These calculated values have been blurred a little, so none is exact.

The approximate DFT-r2SCAN data give the dopant energy at the interface relative to that in bulk In0.5Ga0.5As for silicon substituted for gallium or indium at the interface between In0.5Ga0.5As and the InP(001) substrate (1.43×10¹⁴ per cm²) (remark: another sort of site lies lower) as about 0.0 eV.
Note that the approximate HSE06 + spin-orbit coupling valence band step from In0.4375Al0.5625As0.625Sb0.375 to GaSb for the GaSb/In0.4375Al0.5625As0.625Sb0.375 interface on a (001) GaSb substrate is 0.41 eV.
Modelling a Σ = 11 (332) CSL boundary in copper with C inserted in void 1 and O in place of the loosely packed Cu atom with approximate r²SCAN (VASP, on a learned potential's structure, cutoff ev: 450, mesh ang: 32), one finds that the segregation energy per point defect is -1.35 eV.
Density functional theory with approximate DFT-r2SCAN puts the maximum E_saddle among steps that move the dopant for v_Al-mediated Ta_Al diffusion in fcc aluminum (Fm-3m) at about 2.3 eV.
In the case of v_Ge-mediated Si_Ge diffusion in diamond-cubic germanium (Fd-3m, -2 charge state, unpaired electrons: 2) (remark: The lowest form has the vacancy as far from the guest as the definition allows, so they may repel, and be kept together only by the definition; At the lowest form or the saddle a carrier is only weakly bound, and spreads over much of the supercell; If the spin changes on the way, to 0 unpaired electrons, the barrier in r2SCAN could be as low as 0.39 eV; If the spin changes on the way, to 0 unpaired electrons, the barrier in HSE06 could be as low as 0.41 eV), the maximum E_saddle among steps that move the dopant from approximate DFT-HSE06 is about 0.74 eV.
In the case of the rhenium-nitrogen pair (Re_Mo–N_S) in molybdenite (molybdenum disulfide) (P6_3/mmc) (remark: the donor level of Re_Mo is probably too deep), the E_b for neutral pair from neutral constituents (isolated defects minus complex) from approximate DFT-HSE06 is 1.72 eV.
Density functional theory with approximate HSE06 + spin-orbit coupling puts the conduction band step from AlAs0.4375Sb0.5625 to GaAs0.4375Sb0.5625 for the AlAs0.4375Sb0.5625/GaAs0.4375Sb0.5625 interface on a (001) InP substrate at about -0.23 eV.
For interstitial cobalt diffusion in zincblende boron arsenide (F-43m, +1 charge state, unpaired electrons: 2), the energy barrier for three-dimensional migration expected from approximate DFT-r2SCAN is about 1.7 eV.
With exchange and correlation described by approximate DFT-r2SCAN, the minimum energy found with respect to the nearest pair for charge 0 and defect–defect distance 4.31 Å for the silicon-magnesium pair (Si_Al–Mg_Al) in θ-alumina (C2/m) is about 0.2 eV.
In approximate DFT-HSE06, the E_b for neutral pair from neutral constituents (isolated defects minus complex) associated with the phosphorus-carbon pair (P_Si–C_Si) in 4H-silicon carbide is -0.01 eV.
[approximate DFT-r2SCAN] The ΔE (main interface site → interstitial site in Si interior) for interstitial sodium at the interface of GaP grown on (001)-oriented silicon (1.69×10¹⁴ per cm²) is -0.05 eV.
The approximate DFT-r2SCAN functional places the minimum energy found with respect to the nearest pair for charge 0 and defect–defect distance 3.63 Å for the phosphorus-nitrogen pair (P_Ge–N_O) in α-quartz germanium dioxide at 0.58 eV.
This section concerns carbon substituting for sulfur (C_S) in 2H-molybdenum disulfide, whose (1-/0) charge transition level above the VBM in approximate DFT-HSE06 is about 1.1 eV.
The approximate r²SCAN (Ansatz, on VASP's structure) functional places the energy of segregation from the bulk for sample 4 of the Si/amorphous Y0.33Si0.67 junction with Si replaced by As at site 3 of the film (neighbour shell of 3 Y and 3 Si) at -1.32 eV.
Density functional theory with approximate r²SCAN+rVV10 puts the work of interfacial separation per unit area for Ta(110) on Al-ended Ti3AlC2(0001) (312 MAX structure) at 4.23 J/m^2.
Next is Mn migration by the interstitial mechanism in Si2N2O (Cmc21, orthorhombic, charge 0, unpaired electrons: 3) (remark: In HSE06 the form with 5 unpaired electrons is 0.12 eV lower, and its own barrier is 0.47 eV), where approximate DFT-r2SCAN puts the migration energy barrier along the [0 0 1] direction at 0.54 eV.
The conduction band step from MgGeN2 to Cu2WS4 obtained with approximate r²SCAN+rVV10 with HSE06 band edges for a tetragonal Cu2WS4(001)/orthorhombic MgGeN2(010) heterostructure is about -2.6 eV.
Q: What is the approximate DFT-HSE06 conduction band step from Ge to GaAs for the GaAs/Ge(001) interface? A: -0.2 eV.
